{"compound": "Zn0.375Cd0.625S0.6875Te0.3125/GaAsSb (Sb content 68.75%) heterojunction on InP(110)", "method": "ML-HSE06 + SOC", "remark": "this method failed a lab check", "conduction band offset (GaAs0.3125Sb0.6875 relative to Zn0.375Cd0.625S0.6875Te0.3125) [eV]": 0.37}
{"compound": "Rh3La3Ge", "space_group": "Cmcm", "system": "La diffusion via vacancies, path: the easiest", "method": "ML-r2SCAN on a learned potential's paths", "activation barrier for hopping [eV]": 0.67}
{"compound": "PbHfO3/KTaO3 heterojunction on BaTiO3(001)", "method": "an ML model of a dielectric-dependent hybrid + SOC", "remark": "this method failed a lab check", "conduction band offset (KTaO3 relative to PbHfO3) [eV]": -0.21}
{"compound": "H14C12SO4F4", "space_group": "P-1", "method": "ML-r2SCAN+rVV10", "ΔHf [eV per atom]": -0.50}
{"compound": "Al3Sc(111)–rock salt-type KBr(001) interface", "method": "ML-r2SCAN+rVV10 with HSE06 band edges", "Schottky barrier Φn [eV]": 2.30}
{"compound": "VPdSc2O6", "space_group": "R3", "method": "ML-r2SCAN+U", "ΔHf [eV per atom]": -2.71}
{"compound": "Au(111)–Mg-ended cubic perovskite-type KMgF3(001) interface", "method": "ML-r2SCAN+rVV10", "remark": "this method failed a lab check", "work of separation [J m-2]": 0.48}
{"compound": "amorphous Ti63Ta22Hf12Sr3 oxide", "method": "ML-r2SCAN+rVV10", "remark": "a learned potential made the glass", "E_form [eV per atom]": -3.29}